Estimated by a model fitted to DFT

Task: estimate the estimated HSE06 result for C substituting for La complexed with Mo substituting for La in hexagonal La2O3 (remark: shallow levels aren't counted).
Answer: charge-state transition level (2−/0) referenced to the VBM 3.87 eV